Estimates for ideal, clean interfaces

ML-r²SCAN+rVV10 gives LaNi2 (110) (Fd-3m) on top of scandium tantalate (110) (P2/c) (remark: this method failed a lab check: work of separation) a work of separation W_sep of 1.8 J m⁻².
ML-r²SCAN+rVV10 gives thorium mononitride (100) (Fm-3m) on top of copper disulfide (100) (Pa-3) a work of separation W_sep of 2.93 J m⁻².
ML-r²SCAN+rVV10 gives nickel(II) sulfide (02-21) (R3m) on top of nickel (100) (Fm-3m) a work of separation W_sep of 2.9 J m⁻².
ML-r²SCAN+rVV10 predicts that I4/mcm Mo5Ge3(100) on Fm-3m Rh(111) has a work of separation W_sep of 3.45 J m⁻².
ML-r²SCAN+rVV10 gives tantalum digermanide (0001) (P6_222) on top of dicalcium germanide (100) (Pnma) (remark: this method failed a lab check: work of separation) a work of separation W_sep of 1.49 J m⁻².
ML-r²SCAN+rVV10 predicts that Co2FeAl (110) (Fm-3m) on top of lutetium titanate (110) (Fd-3m) (remark: this method failed a lab check: work of separation) has a work of separation W_sep of 1 J m⁻².
ML-r²SCAN+rVV10 gives Pnma Sr2Si(100) on Pnma NdBO3(101) a work of separation W_sep of 1.21 J m⁻².
ML-r²SCAN+rVV10 gives Ti2Se (110) (Pnnm) on top of molybdenum ditelluride (0001) (P6_3/mmc) (remark: this method failed a lab check: work of separation) a work of separation W_sep of 1.34 J m⁻².
ML-r²SCAN+rVV10 predicts that I-42d CuInS2(101) on P63/mmc AgCoO2(10-10) has a work of separation W_sep of 0.85 J m⁻².
ML-r²SCAN+rVV10 gives LaGa2 (0001) (P6/mmm) on top of nickel (111) (Fm-3m) a work of separation W_sep of 3.74 J m⁻².
ML-r²SCAN+rVV10 gives boron subarsenide (01-12) (R-3m) on top of AlGaN2 (110) (Pmc2_1) [wurtzite (10-10)] a work of separation W_sep of 2.92 J m⁻².
ML-r²SCAN+rVV10 gives hafnium pentatelluride (010) (Cmcm) on top of gallium arsenide (111)B (F-43m) (remark: this method failed a lab check: work of separation) a work of separation W_sep of 0.38 J m⁻².